Surrogate-model predictions

{"compound": "P63/mmc Cd(10-11) on Pm-3m RuAl(110)", "method": "ML-estimated r2SCAN+rVV10", "ideal work of separation [J m⁻²]": 2.61}
{"compound": "W5Si3 (100) deposited on BaBr2 (100)", "method": "ML-estimated r2SCAN+rVV10", "remark": "this method failed a lab check: work of separation", "ideal work of separation [J m⁻²]": 0.72}
{"compound": "Ce(111) on Al-ended Ta2AlC(0001) (211 MAX structure)", "method": "ML-estimated r2SCAN+rVV10", "remark": "this method has passed no lab check, and failed one on pairs that react", "ideal work of separation [J m⁻²]": 2.8}
{"compound": "PdHg (110) deposited on NaCl (100)", "method": "ML-estimated r2SCAN+rVV10", "remark": "this method failed a lab check: work of separation", "ideal work of separation [J m⁻²]": 0.3}
{"compound": "NbGa3 (112) deposited on InTaO4 (110)", "method": "ML-estimated r2SCAN+rVV10", "remark": "this method failed a lab check: work of separation", "ideal work of separation [J m⁻²]": 1.34}
{"compound": "NbSb2 (20-1) deposited on Pt (111)", "method": "ML-estimated r2SCAN+rVV10", "ideal work of separation [J m⁻²]": 2.92}
{"compound": "cubic TaN (100) deposited on SrMg (110)", "method": "ML-estimated r2SCAN+rVV10", "ideal work of separation [J m⁻²]": 1.54}
{"compound": "Pt2Te3 (0001) deposited on SrZnO2 (001)", "method": "ML-estimated r2SCAN+rVV10", "remark": "this method failed a lab check: work of separation", "ideal work of separation [J m⁻²]": 0.55}
{"compound": "MgCu2 (111) deposited on BaMg2As2 (0001)", "method": "ML-estimated r2SCAN+rVV10", "remark": "this method failed a lab check: work of separation", "ideal work of separation [J m⁻²]": 1.45}
{"compound": "Pnma GeSe(001) on C2/m Zn2V2O7(021)", "method": "ML-estimated r2SCAN+rVV10", "ideal work of separation [J m⁻²]": 0.37}
{"compound": "Co (0001) in contact with B-terminated HfB2 (0001) (aluminium diboride structure)", "method": "ML-estimated r2SCAN+rVV10", "remark": "this method has passed no lab check, and failed one on pairs that react", "ideal work of separation [J m⁻²]": 5.09}
{"compound": "YPt2 (110) deposited on Nb2AlC (0001)", "method": "ML-estimated r2SCAN+rVV10", "ideal work of separation [J m⁻²]": 4.43}
{"compound": "hexagonal Co (0001) deposited on MoP (10-11)", "method": "ML-estimated r2SCAN+rVV10", "ideal work of separation [J m⁻²]": 4.07}
{"compound": "BaS (100) deposited on YF3 (010)", "method": "ML-estimated r2SCAN+rVV10", "ideal work of separation [J m⁻²]": 0.38}
{"compound": "P63/mmc Tm(0001) on Pnma SrCaGe(001)", "method": "ML-estimated r2SCAN+rVV10", "remark": "this method failed a lab check: work of separation", "ideal work of separation [J m⁻²]": 1.48}
{"compound": "Fd-3m HfMo2(111) on Fm-3m NaF(100)", "method": "ML-estimated r2SCAN+rVV10", "remark": "this method failed a lab check: work of separation", "ideal work of separation [J m⁻²]": 0.99}
{"compound": "Ti3B4 (001) deposited on Ru (10-10)", "method": "ML-estimated r2SCAN+rVV10", "ideal work of separation [J m⁻²]": 4.77}
{"compound": "Zr2Si (211) deposited on MoP (10-11)", "method": "ML-estimated r2SCAN+rVV10", "ideal work of separation [J m⁻²]": 3.68}
{"compound": "MoC (11-20) deposited on ThOTe (001)", "method": "ML-estimated r2SCAN+rVV10", "remark": "this method failed a lab check: work of separation", "ideal work of separation [J m⁻²]": 0.94}
{"compound": "TiSe (10-10) deposited on CuGaSe2 (101)", "method": "ML-estimated r2SCAN+rVV10", "remark": "this method failed a lab check: work of separation", "ideal work of separation [J m⁻²]": 0.62}
{"compound": "ZnIn2Te4 (100) deposited on SrS (100)", "method": "ML-estimated r2SCAN+rVV10", "ideal work of separation [J m⁻²]": 0.3}
{"compound": "Ta (110) in contact with AlN (10−10) (wurtzite structure)", "method": "ML-estimated r2SCAN+rVV10", "remark": "this method failed its lab check", "ideal work of separation [J m⁻²]": 3.19}
{"compound": "Sr2NBr (10-14) deposited on SrMg2Sb2 (0001)", "method": "ML-estimated r2SCAN+rVV10", "ideal work of separation [J m⁻²]": 1.04}
{"compound": "Al (111) in contact with YF3 (111) (β-YF3 structure)", "method": "ML-estimated r2SCAN+rVV10", "remark": "this method failed a lab check: a work of adhesion's change between two substrates", "ideal work of separation [J m⁻²]": 0.55}